Within ML-r²SCAN+rVV10, ReTcO7 (P212121) is found to have a mean lattice thermal conductivity with one isotope of each element at 300 K by the Boltzmann equation in r2SCAN of 1.23 W/(m K).
Within ML-r²SCAN, the HfSiO4–crystalline OsW interface (remark: a learned potential made the glass; this method failed a lab check) is found to have an effective work function of 4.66 eV.
Within ML-r²SCAN, without spin-orbit coupling, over all directions, GaNb2O8V (P2_12_12, #18) is found to have an electron effective mass of 3.7 electron masses.
Within ML-r²SCAN+rVV10 on a learned potential's paths, sulfur vacancy hopping in C4Ge4Hf8S2Se7 (Fmm2, #42) (path: the easiest) is found to have a migration barrier of 2.80 eV.
Within ML-r²SCAN, from the Fermi surface, AlMn2Ni2Pd (Cmcm, #63) is found to have a mean plasma frequency of 4.22 eV.
Within ML-r²SCAN+rVV10, the ruthenium diboride-structured RuB2(210)/V(110) interface (remark: this method failed a lab check) is found to have a work of separation of 5.02 J/m².
Within ML-r²SCAN+rVV10, Al3Sc(111) on MgTiO3(10−14) (ilmenite structure) (remark: this method failed a lab check) is found to have a work of separation of 1.14 J/m².
Within ML-r²SCAN+rVV10 with HSE06 band edges, S vacancy in BiAsS4 (Ibca) (in the growth that favours it most) (remark: further charges may be stable) is found to have a formation energy with Fermi level in mid gap of 0.48 eV.
Within ML-r²SCAN+rVV10, PS2SbY4 (P2/m, #10) is found to have a bulk modulus of 86 GPa.
Fe6NaP4 (P-6m2, #187) was studied in ML-r²SCAN, where its plasma frequency equals 1.38 eV.
BaLa3Ru (I4/mmm, #139) was studied in ML-r²SCAN, where its shear modulus equals 12.3 GPa.
Within ML-r²SCAN+rVV10, amorphous Ge–Sb–Te–S (8 at.% Ge, 9 at.% Sb, 26 at.% Te and 57 at.% S) (remark: a learned potential made the glass) is found to have a Young's modulus of 16.7 GPa.
the As(01-12)–ML MoSSe (Se side down) interface was studied in ML-r²SCAN+rVV10 with HSE06 band edges (remark: this method failed a lab check), where its electron barrier equals 0.83 eV.
Within ML-r²SCAN, a (201) slab of In4Rh3 (Pnma, #62) is found to have a surface energy of 1.14 J/m².
Within ML-r²SCAN, amorphous Sb54Al46 oxynitride with 21% N (remark: a learned potential made the glass) is found to have a formation energy of -1.94 eV/atom.
TiNi6Cu (P4/mmm) was studied in ML-r²SCAN, from the Fermi surface, where its mean plasma frequency equals 3.89 eV.
Ag4Ni (P2_13, #198) was studied in ML-r²SCAN, quasi-harmonic to first order, where its mean linear thermal expansion at 300 K by r2SCAN equals 19.2 10⁻⁶/K.
Within ML-r²SCAN, YRh on Ga2AsSb(110) is found to have an interface energy of -0.32 J/m².
Within ML-r²SCAN, a (113) slab of Hf3MnTi4 (P4/mmm, #123) is found to have a work function of 3.72 eV.
Within ML-r²SCAN, PbS32Zn31 (P-43m, #215) is found to have a hole mass of 1.05 m_e.
A (114) slab of Mg4OSSe2 (P-4m2, #115) was studied in ML-r²SCAN+rVV10, where its ionization energy equals 5.78 eV.
Within ML-r²SCAN, A15 Cr3Ge is found to have a plasma frequency of 2.97 eV.
Within ML-r²SCAN+rVV10, C17H19NO2S (Cc, #9) (remark: without LO-TO splitting) is found to have a highest zone-center phonon of 3156 cm⁻¹.
Within ML-r²SCAN+rVV10, Fe(110) on WC-ended W2C(110) (ζ-Fe2N structure) (remark: this method failed a lab check) is found to have a work of separation of 4.54 J/m².